Estimates, from a fitted model

For each compound: ML-estimated E_g [eV]; ML-estimated bulk modulus [GPa]; ML-estimated highest optical phonon frequency [cm⁻¹]; ML-estimated Debye temperature [K]
Ca7 N6 Pd2: 0.82 85 709 420
Zr0.38Ga0.62O2: 4.55 203 784 567
Ag<sub>6.56</sub>Sr<sub>6</sub>Si<sub>0.44</sub>S<sub>16</sub>: 2.03 47.4 472 228
CrCd2FeO5: 1.86 164 669 420
Cu<sub>2.207</sub>Zn<sub>0.9405</sub>Hg<sub>0.1045</sub>Sn<sub>1.002</sub>S<sub>4</sub>: 1.42 70 361 296
Ca0.2Sr1.8CuTeO6 (I4/m, tetragonal): 2.66 125 750 397
Cu2 O4 Ti1: 2.01 110 770 451
Cd<sub>0.46</sub>Zn<sub>0.54</sub>O: 2.71 128 549 338
Br1 Sb1 Te1: 1.35 22.9 189 148
Pb1 S4 Tm2: 1.99 67 304 239
K2Lu4SiO9: 5.70 117 876 380
Eu0.81Ge0.19Se: 1.72 47.6 173 222
Ge1 S1 Sb4 Te7: 0.43 37.2 205 175
Fe1 S6 Sb2: 1.08 37.1 401 258
V<sub>0.95</sub>P<sub>0.05</sub>H<sub>4</sub>NO<sub>3</sub>: 3.31 27.9 2940 374
Ag1 In1 Mn2 O6: 1.53 150 687 404
BaCd<sub>0.25</sub>Sr<sub>0.75</sub>As<sub>2</sub>O<sub>7</sub>: 4.47 65 929 335
Ba<sub>0.5</sub>Sr<sub>0.5</sub>O: 4.64 82 273 341
HgICl: 3.11 13.3 288 100
ErSb2IN4 (P4/mmm): 1.78 55 843 240
NaGaSi3Se8: 2.83 27.1 496 207
Cu1 Ga2 Pt1 Se2 (I-4m2): 1.08 84 275 238
Eu1 S4 Sb1: 1.56 38.9 391 217
YBS3: 2.90 65 863 352